Approximate values: calculated results with some random noise added.

Entry for the germanium–germanium complex (Ge<sub>Zr</sub>–Ge<sub>Zr</sub>) in m-O<sub>2</sub>Zr: approximate HSE06 binding energy (positive if they attract) (between neutral defects) = 0.3 eV.
Within approximate HSE06, the energy relative to the main interface site (in place of In, in the first atomic layer of InP) for a substitutional Be impurity (Ga or In site) at the In<sub>0.5</sub>Ga<sub>0.5</sub>As/InP(001) interface (impurity sheet density 1.43×10¹⁴ cm⁻²) comes to about 0.1 eV.
Applied to the fluorine–vacancy complex (F<sub>O</sub>–Va<sub>O</sub>) in N<sub>2</sub>OSi<sub>2</sub> (Cmc2<sub>1</sub>, No. 36), approximate PBE0 gives the transition level above valence band (-1/-2) as about 6.8 eV.
Modelling a substitutional C impurity (As or P site) at the In<sub>0.5</sub>Ga<sub>0.5</sub>P/GaAs(001) interface (impurity sheet density 1.56×10¹⁴ cm⁻²) with approximate r²SCAN, one finds that the segregation energy (from the interior of GaAs) is 0.06 eV.
System: C on O's site next to Ta on Hf's site in monoclinic HfO2 (P21/c); functional: approximate HSE06; binding energy (positive if they attract) (C_O(+3) + Ta_Hf(+1) → C_O–Ta_Hf(+4)): about -0.81 eV.
